# Estimates from a network trained on simulations for possibly hypothetical materials

Calculations on BiCAsO₆ in P6₃22 (temperature: 300) with ML-r2SCAN yield an isotopically pure average lattice thermal conductivity at 300 K (r2SCAN, BTE) of 5.8 W/mK.
Calculations on Y₂Sr₃P₄ in Pnnm (at 300 K) with ML-r2SCAN yield a monoisotopic lattice thermal conductivity of 2.45 W/mK.
Calculations on In₂Al₂Sr₃Se₇S₆ in C2/c (at 300 K) with ML-r2SCAN yield a monoisotopic lattice thermal conductivity of 0.72 W/mK.
With ML-r2SCAN+U, we obtain for Mn₂CoVO₆ in R3 (at 300 K) a monoisotopic lattice thermal conductivity of 7.0 W/mK.
With ML-r2SCAN, we obtain for SnMg₃Ge₂As₆ in P2/m (temperature: 300) an isotopically pure average lattice thermal conductivity at 300 K (r2SCAN, BTE) of 4.2 W/mK.
Calculations on In₄Nb₃Sr₇Rb₃S₁₈ in P2₁/m with ML-r2SCAN+rVV10 yield an isotopically pure average lattice thermal conductivity at 300 K (r2SCAN, BTE) of 0.62 W/mK.
With ML-r2SCAN, we obtain for Nb₂CaO₄ in Pbcm an isotopically pure average lattice thermal conductivity at 300 K (r2SCAN, BTE) of 24.8 W/mK.
Calculations on Tl6TcGe2F18 in Cc (at 300 K) with ML-r2SCAN yield a monoisotopic lattice thermal conductivity of 0.37 W/mK.
Calculations on ZnCdB₂O₅ in C2 with ML-r2SCAN yield an isotopically pure average lattice thermal conductivity at 300 K (r2SCAN, BTE) of 4.3 W/mK.
Calculations on TlCsTe in Pnma (at 300 K) with ML-r2SCAN yield a monoisotopic lattice thermal conductivity of 0.315 W/mK.
With ML-r2SCAN+U, we obtain for SrV₂P₄O₁₄ in P1̄ (at 300 K) a monoisotopic lattice thermal conductivity of 2.57 W/mK.
With ML-r2SCAN, we obtain for Cs2SmReP4 in P21/m an isotopically pure average lattice thermal conductivity at 300 K (r2SCAN, BTE) of 1.31 W/mK.
Calculations on Si3P4 in Pm (temperature: 300) with ML-r2SCAN+rVV10 yield an isotopically pure average lattice thermal conductivity at 300 K (r2SCAN, BTE) of 34 W/mK.
With ML-r2SCAN, we obtain for Ga₃Si₂As₄ in C2/c an isotopically pure average lattice thermal conductivity at 300 K (r2SCAN, BTE) of 17.3 W/mK.
Calculations on IrMgLiF₆ in P321 with ML-r2SCAN+rVV10 yield an isotopically pure average lattice thermal conductivity at 300 K (r2SCAN, BTE) of 4.3 W/mK.
With ML-r2SCAN+U, we obtain for NiMgGe₂O₆ in P1̄ (at 300 K) a monoisotopic lattice thermal conductivity of 12.8 W/mK.
Calculations on LaB₂O₄F in Pbca (at 300 K) with ML-r2SCAN yield a monoisotopic lattice thermal conductivity of 2.15 W/mK.
With ML-r2SCAN+rVV10, we obtain for GaAcN₂ in P2₁/c (temperature: 300) an isotopically pure average lattice thermal conductivity at 300 K (r2SCAN, BTE) of 2.55 W/mK.
Calculations on InZnPSe in R3m with ML-r2SCAN+rVV10 yield an isotopically pure average lattice thermal conductivity at 300 K (r2SCAN, BTE) of 14.9 W/mK.
With ML-r2SCAN+rVV10, we obtain for ZrHfFeS₅ in P1̄ (at 300 K) a monoisotopic lattice thermal conductivity of 3.3 W/mK.
Calculations on AgIrS₂O₈ in C2/m (at 300 K) with ML-r2SCAN yield a monoisotopic lattice thermal conductivity of 1.33 W/mK.
Calculations on Be₂Cd₃Si₅Ag₁₀Te₂₀ in I4̄ with ML-r2SCAN+rVV10 yield an isotopically pure average lattice thermal conductivity at 300 K (r2SCAN, BTE) of 0.57 W/mK.
With ML-r2SCAN+U, we obtain for Mg2CrSbO6 in P21/m (at 300 K) a monoisotopic lattice thermal conductivity of 7.2 W/mK.
Calculations on ZnC₆O₃NH₁₄Cl in P1̄ with ML-r2SCAN+rVV10 yield an isotopically pure average lattice thermal conductivity at 300 K (r2SCAN, BTE) of 1.51 W/mK.
Calculations on Bi₂CuO₄ (copper bismuthate) in P1̄ (at 300 K) with ML-r2SCAN yield a monoisotopic lattice thermal conductivity of 3.11 W/mK.
With ML-r2SCAN, we obtain for V₂BiYO₈ in I4̄m2 (at 300 K) a monoisotopic lattice thermal conductivity of 3.04 W/mK.
With ML-r2SCAN+rVV10, we obtain for Be₃SiAs₂Te₂ in P4̄m2 (temperature: 300) an isotopically pure average lattice thermal conductivity at 300 K (r2SCAN, BTE) of 86 W/mK.
Calculations on Na6V2Se3S3O2 in Pnma with ML-r2SCAN+rVV10 yield an isotopically pure average lattice thermal conductivity at 300 K (r2SCAN, BTE) of 0.90 W/mK.
With ML-r2SCAN, we obtain for Ag2B2SeS3 in P-1 (at 300 K) a monoisotopic lattice thermal conductivity of 0.77 W/mK.
With ML-r2SCAN+rVV10, we obtain for YGdCs₂S₄ in P3̄m1 (temperature: 300) an isotopically pure average lattice thermal conductivity at 300 K (r2SCAN, BTE) of 3.5 W/mK.
Calculations on Tm₂CuSe₂O₁₄Te₂ in P1̄ (at 300 K) with ML-r2SCAN yield a monoisotopic lattice thermal conductivity of 2.34 W/mK.
Calculations on Ba2SrSO6 in C2/m (at 300 K) with ML-r2SCAN yield a monoisotopic lattice thermal conductivity of 1.29 W/mK.